Surrogate-model predictions

CaO(100)/SrZnF₄(001) by ML-predicted r2SCAN+rVV10 => work of separation 0.93 J/m²
Pb₂O₃(100)/LaTaO₄(100) by ML-predicted r2SCAN+rVV10 => work of separation 1.53 J/m²
Ga₂Se₃(010)/Cu₂SiSe₃(010) by ML-predicted r2SCAN+rVV10 => work of separation 1.08 J/m²
ε-GaSe(0001)/Rb₂TeCl₆(111) by ML-predicted r2SCAN+rVV10 => work of separation 0.23 J/m²
C2/m Ca3V2O8(100) on Fm-3m LiF(100) by ML-predicted r2SCAN+rVV10 => work of separation 0.54 J/m²
fcc Co(110)/YTaO₄(010) by ML-predicted r2SCAN+rVV10 (remark: this method failed a lab check: work of separation) => work of separation 1.22 J/m²
Ru(101̄1)/NbC(100) by ML-predicted r2SCAN+rVV10 => work of separation 3.78 J/m²
Hf₂Si(101)/Ti₃B₄(001) by ML-predicted r2SCAN+rVV10 => work of separation 3.37 J/m²
Ta(110)/GaAs(111)A by ML-predicted r2SCAN+rVV10 (remark: this method failed a lab check: work of separation) => work of separation 2.63 J/m²
AlB2-type YSi₂(112̄0)/Pt₃Ge₂(100) by ML-predicted r2SCAN+rVV10 => work of separation 3.11 J/m²
La(111) on Mo-terminated rhombohedral MoB2-type MoB₂(0001) by ML-predicted r2SCAN+rVV10 (remark: this method has passed no lab check, and failed one on pairs that react) => work of separation 2.99 J/m²
Pnma NiGe(101) on P-6c2 BaTiSi3O9(0001) by ML-predicted r2SCAN+rVV10 (remark: this method failed a lab check: work of separation) => work of separation 1.12 J/m²